Predictions of a model fitted to DFT for known or invented materials (not calculations)

ML-r²SCAN+rVV10 run on Y2ZrSe5 (Cmcm, No. 63), (010) surface finished: γ_surf = 0.4 J m⁻²
ML-r²SCAN with HSE06 band edges run on LiTlZnO3 (C2221), O vacancy (remark: further charges may be stable) finished: trap level E_t − E_v (1+/0) = 1.4 eV